Estimated by a model fitted to DFT

BiOBr (001) on a MgAs₄ (101) substrate | surrogate r2SCAN+rVV10 | work of separation 0.32 J/m²
Ir (100) on a CuFeO₂ (011̄2) substrate | surrogate r2SCAN+rVV10 (remark: this method failed a lab check: work of separation) | work of separation 2.4 J/m²
Tm (0001) on a ZrGe (001) substrate | surrogate r2SCAN+rVV10 | work of separation 2.79 J/m²
Pt₃Ge (112) on an Ag (111) substrate | surrogate r2SCAN+rVV10 | work of separation 2.5 J/m²
ZrSi₂ (001) on an Er₂O₂Se (0001) substrate | surrogate r2SCAN+rVV10 (remark: this method failed a lab check: work of separation) | work of separation 1.45 J/m²
I4/mmm TaNi2(001) on P6/mmm LaZn5(10-10) | surrogate r2SCAN+rVV10 | work of separation 3.51 J/m²
Pnma NiGe(001) on P4/nmm WO3(001) | surrogate r2SCAN+rVV10 (remark: this method failed a lab check: work of separation) | work of separation 0.72 J/m²
Fd-3m ZnGa2O4(100) on F-43m NbRuSb(100) | surrogate r2SCAN+rVV10 | work of separation 2.39 J/m²
Fm-3m NbN(100) on P2/c InNbO4(010) | surrogate r2SCAN+rVV10 (remark: this method failed a lab check: work of separation) | work of separation 1.72 J/m²
MgGeP₂ (101) on a hexagonal BN (0001) substrate | surrogate r2SCAN+rVV10 | work of separation 0.25 J/m²
Sb₂S₃ (100) on a cubic GaN (110) substrate | surrogate r2SCAN+rVV10 | work of separation 0.63 J/m²
TiAl (110) on a TaB₂ (101̄1) substrate | surrogate r2SCAN+rVV10 | work of separation 3.44 J/m²